ML estimates (not first-principles results).

Formula; Space group; Theory; Result
Y6InSe5; C2/m; ML-r2SCAN+rVV10; Drude plasma energy ħΩ_p 3.93 eV
Na2IrCuN; P4/mmm; ML-DFT-r2SCAN; Drude plasma energy ħΩ_p 5.14 eV
Mg4IrC; P4/mmm; ML-DFT-r2SCAN; Drude plasma energy ħΩ_p 4.54 eV
Mg3Zn13In5B4Rh9; Pmmm; ML-DFT-r2SCAN; Drude plasma energy ħΩ_p 3.52 eV
Ta5W4B2; P4/mbm; ML-DFT-r2SCAN; Drude plasma energy ħΩ_p 3.99 eV
MnAu2Sn3; P63/mmc; ML-DFT-r2SCAN; Drude plasma energy ħΩ_p 5.07 eV
LuSc2WRu4; R-3m; ML-DFT-r2SCAN; Drude plasma energy ħΩ_p 4.49 eV
Sr3Ca3Y2In6Si4; P-62m; ML-DFT-r2SCAN; Drude plasma energy ħΩ_p 2.28 eV
MoRu3Al2; C2; ML-DFT-r2SCAN; Drude plasma energy ħΩ_p 2.67 eV
Ag3Rh2Ge7; Cmmm; ML-DFT-r2SCAN; Drude plasma energy ħΩ_p 4.47 eV
Ca6As2PPd2Rh; P21/m; ML-DFT-r2SCAN; Drude plasma energy ħΩ_p 1.67 eV
Co5Ni; Amm2; ML-DFT-r2SCAN; Drude plasma energy ħΩ_p 6.70 eV
Zr3Ag2In3; Immm; ML-DFT-r2SCAN; Drude plasma energy ħΩ_p 3.18 eV
ScWAg2; Fm-3m; ML-DFT-r2SCAN; Drude plasma energy ħΩ_p 4.54 eV
HfIrZn11; C2/m; ML-DFT-r2SCAN; Drude plasma energy ħΩ_p 4.42 eV
Tb6Y2Al9Ni8; Pmm2; ML-DFT-r2SCAN; Drude plasma energy ħΩ_p 2.78 eV
HfZnIn2; P4/mmm; ML-DFT-r2SCAN; Drude plasma energy ħΩ_p 5.66 eV
La2Pt5Ge; Cm; ML-DFT-r2SCAN; Drude plasma energy ħΩ_p 2.87 eV
Ba5Pt2Au5; C2/m; ML-DFT-r2SCAN; Drude plasma energy ħΩ_p 2.68 eV
MgAg5; C2/m; ML-DFT-r2SCAN; Drude plasma energy ħΩ_p 8.32 eV
Ca2RuCoN; P4/mmm; ML-DFT-r2SCAN; Drude plasma energy ħΩ_p 3.49 eV
YBi2O4Te; P4/mmm; ML-DFT-r2SCAN; Drude plasma energy ħΩ_p 3.03 eV
Pd7Au3; I-43m; ML-DFT-r2SCAN; Drude plasma energy ħΩ_p 4.41 eV
Ca2Y4Ni3Pt21; P-3m1; ML-DFT-r2SCAN; Drude plasma energy ħΩ_p 2.94 eV
Pd3Pt4Al; I4/mmm; ML-DFT-r2SCAN; Drude plasma energy ħΩ_p 4.40 eV
Mg6Zn3Fe; P21/m; ML-r2SCAN, from the Fermi surface; mean plasma energy ħω_p 3.62 eV
NbFe2PdS5; P-4; ML-r2SCAN+rVV10; Drude plasma energy ħΩ_p 0.71 eV
BaNi2P2; C2/m; ML-DFT-r2SCAN; Drude plasma energy ħΩ_p 3.85 eV
Sn2PSe; R-3m; ML-r2SCAN+rVV10; Drude plasma energy ħΩ_p 5.98 eV
Ho2ZnGe2; R-3; ML-DFT-r2SCAN; Drude plasma energy ħΩ_p 1.94 eV
ScW6Mo5; Immm; ML-DFT-r2SCAN; Drude plasma energy ħΩ_p 5.46 eV
La4Y6Zn2Ga20Pt5Au3; Pmm2; ML-DFT-r2SCAN; Drude plasma energy ħΩ_p 3.12 eV